Approximate values from a learned model for real and hypothetical materials (not first-principles results)

ML-r2SCAN+U+rVV10 run on (001) MoO3 surface in P2_1/c finished: ionization potential = 8.15 eV
ML-r2SCAN+D4 run on (001) Bi2OSe2 surface in P4/nmm finished: ionization potential = 5.42 eV
ML-r2SCAN+rVV10 run on (10-10) Mg2CdSSe2 surface in P6_3mc finished: ionization potential = 6.35 eV
ML-r2SCAN+rVV10 run on MgWMo2Se6 in Imm2, (010) surface finished: ionization potential = 4.75 eV
ML-DFT (r2SCAN) run on Tl2Sb2SeTe3 in P-1, (100) surface finished: ionization potential = 4.63 eV
ML-r2SCAN+rVV10 run on (101) CoAsO4 surface in P2_1 finished: ionization potential = 7.95 eV
ML-DFT (r2SCAN) run on YInO3 in Pnma, (112) surface finished: ionization potential = 6.27 eV
ML-r2SCAN+rVV10 run on Cu2BeI4 in I-42m, (101) surface finished: ionization potential = 5.44 eV
ML-DFT (r2SCAN) run on Ca3LiMo6S8 in P-1, (001) surface finished: ionization potential = 3.87 eV
ML-r2SCAN+U+rVV10 run on Cu2NiO4 in C2/c, (010) surface finished: ionization potential = 6.76 eV
ML-DFT (r2SCAN) run on (102) Zn3CdS4 surface in I-42m finished: ionization potential = 6.31 eV
ML-r2SCAN+rVV10 run on (100) Hf3N4 surface in Pnma finished: ionization potential = 5.72 eV